Estimates, from a fitted model

# ML-estimated band-gap energy [electron volts]; ML-estimated thermal conductivity [W/(m K)]; ML-estimated CTE [10⁻⁶/K]
RbTa$_4$Bi$_9$O$_{24}$: 3.19, 0.97, 9
Mg$_2$Sn$_{0.9}$C$_{0.1}$: 0.34, 4.50, 16
Ir$_{0.2}$Sn$_{0.8}$O$_2$: 2.56, 21.7, 4.8
PrCr0.97Ti0.03O4 [I41/amd]: 1.18, 3.15, 7.3
Na3Bi2P3O12: 3.70, 1.54, 17
C$_3$N: 2.83, 36.4, 13
Hg$_{16}$H$_8$I$_2$N$_2$O$_2$: 1.60, 0.70, 24
SnS$_{0.23}$Se$_{0.77}$: 0.91, 1.15, 16
CsYS$_2$: 3.89, 2.26, 15
ScMoN$_3$: 1.53, 9.9, 7.9
Ga$_2$TeSe$_4$: 1.84, 1.13, 15
Ag$_{1.97}$Cu$_{0.03}$Se: 0.35, 0.306, 20
Si$_{0.79}$Sn$_{0.21}$: 0.79, 29.1, 3.3
CsLu$_7$O$_{11}$: 5.15, 3.00, 9
Cd$_4$CuHgTe$_6$: 0.79, 0.89, 8.0
Al$_{0.95}$Ga$_{0.05}$As$_{0.92}$Sb$_{0.08}$: 1.95, 17.3, 4.4
TiMo3S7.94Se0.06: 1.01, 10.0, 10
Ca$_4$HfP$_4$: 1.19, 2.24, 12
Cs$_3$Sb$_{0.5}$Bi$_{1.5}$Br$_9$: 2.47, 0.235, 35
Si$_{0.4}$Ge$_{0.6}$O$_2$: 6.32, 8.7, 8
InAgS1.88Se0.12: 1.88, 0.83, 5.5
ZnGeSb$_2$: 0.54, 7.4, 7.6
Si$_3$P$_4$Au: 1.27, 5.3, 6.2
Te(SeO3)2 [P21/c]: 3.71, 1.51, 21